Estimated by a model fitted to DFT

1. NbPd3 (112)/RuB2 (110): ML-predicted r2SCAN+rVV10 work of separation 4.07 J m⁻²
2. Ca (111)/HfSiO4 (100): ML-predicted r2SCAN+rVV10 (remark: this method failed a lab check: work of separation) work of separation 1.41 J m⁻²